Estimates for ideal, clean interfaces

{"formula": "P4/mmm MnIr(110) on F-43m ScPtSb(110)", "xc": "estimated r2SCAN+rVV10", "remark": "this method failed a lab check: work of separation", "work of separation (WoS) [J/m²]": 3.19}